Estimates from a network trained on simulations for known or invented materials (not first-principles results)

compound, theory, remark, electron barrier from the first layer into the second [eV]
barium titanate/KTa₀.₂₅Sb₀.₇₅O₃ heterojunction on a (001) PbZr₀.₇₅Sn₀.₂₅O₃ substrate, an ML model of a dielectric-dependent hybrid+SOC, this method failed a lab check, -1.17
SrTi0.25Ge0.75O3/KTaO3 on CaTiO3(001), an ML model of a dielectric-dependent hybrid+SOC, this method failed a lab check, -0.83
SrZr₀.₇₅Sn₀.₂₅O₃/KTa₀.₂₅Sb₀.₇₅O₃ heterojunction on a (001) NaSbO₃ substrate, an ML model of a dielectric-dependent hybrid+SOC, this method failed a lab check, -2.96
β-Al1.5In0.5O3/β-Ga2O3 on β-Al1.25In0.5Ga0.25O3(010), an ML model of a dielectric-dependent hybrid+SOC, this method failed a lab check, -0.82
Sr0.5Pb0.5Sn0.75Ti0.25O3/KTa0.25Nb0.75O3 on BaSnO3(001), an ML model of a dielectric-dependent hybrid+SOC, this method failed a lab check, -1.41
β-(In₀.₁₂₅Ga₀.₈₇₅)₂O₃/β-Al₀.₅In₀.₅GaO₃ heterojunction on a (001) β-Al₁.₂₅Ga₀.₇₅O₃ substrate, an ML model of a dielectric-dependent hybrid+SOC, this method failed a lab check, 0.10
LaAl₀.₂₅Sc₀.₇₅O₃/silver tantalate heterojunction on a (001) SrZr₀.₅Hf₀.₅O₃ substrate, an ML model of a dielectric-dependent hybrid+SOC, this method failed a lab check, -2.34
NaTa0.25Sb0.75O3/SrTiO3 on PbZrO3(001), an ML model of a dielectric-dependent hybrid+SOC, this method failed a lab check, 0.64
LaAl₀.₂₅Sc₀.₇₅O₃/sodium antimonate heterojunction on a (001) Ba₀.₅Pb₀.₅TiO₃ substrate, an ML model of a dielectric-dependent hybrid+SOC, this method failed a lab check, -3.92
La₀.₅Bi₀.₅Al₀.₇₅Sc₀.₂₅O₃/Ba₀.₅Sr₀.₅TiO₃ heterojunction on a (001) LSAT substrate, an ML model of a dielectric-dependent hybrid+SOC, this method failed a lab check, -1.04
BaZr₀.₇₅Ti₀.₂₅O₃/SrHf₀.₂₅Ti₀.₇₅O₃ heterojunction on a (001) Ba₀.₅Sr₀.₅Hf₀.₇₅Ti₀.₂₅O₃ substrate, an ML model of a dielectric-dependent hybrid+SOC, this method failed a lab check, -0.44
BaHf₀.₂₅Ti₀.₇₅O₃/YLuO₃ heterojunction on a (001) BaZr₀.₇₅Ti₀.₂₅O₃ substrate, an ML model of a dielectric-dependent hybrid+SOC, this method failed a lab check, 3.17